# Output of a DFT surrogate for known or invented materials (not simulated directly)

Sr<sub>5</sub>Ga<sub>6</sub>O<sub>14</sub> [P2<sub>1</sub>/c], Li<sub>Sr</sub> center; ML-HSE06 hybrid DFT (remark: further charges may be stable); (0/-1) level relative to the valence band maximum: 0.86 eV
K4MoO5 [I-4], (101) surface; ML-r2SCAN meta-GGA; specific surface energy: 0.26 J m-2
BaCa<sub>2</sub>MnPHF<sub>4</sub> [P4/nmm]; ML-HSE06 hybrid DFT; predicted E<sub>gap</sub>: 1.78 eV
amorphous Si49Al39Ti9La3 oxide; an ML model of a learned potential; dens.: 2.60 g/cm³
TiRh3 on GaAs(001); ML-r²SCAN with HSE06 band edges (remark: this method failed a lab check); electron Schottky barrier: 0.61 eV
SrLaMg10 [Pmmm]; ML-r2SCAN meta-GGA; rigidity modulus: 24.1 GPa
amorphous Si<sub>31</sub>As<sub>27</sub>Te<sub>26</sub>Se<sub>16</sub>; ML-r²SCAN+D3 (remark: a learned potential made the glass); predicted gap without tail states: 1.47 eV
Ti<sub>6</sub>MoRu<sub>5</sub> [P2<sub>1</sub>]; ML-r2SCAN meta-GGA; unscreened plasma frequency: 4.35 eV